According to ML-r2SCAN, FeRh2Te [I4/mmm] has an estimated E_gap of 0.00 eV.

At the ML-r2SCAN level, Zn2Zr5B8 [P-3m1, No. 164] shows an estimated E_gap of 0.00 eV.

According to ML-r2SCAN, GaPt2SrS4 [P4/mmm, No. 123] has an estimated E_gap of 0.00 eV.

According to ML-r2SCAN, Ga3Co2Ti [Imma, No. 74] has an estimated E_gap of 0.00 eV.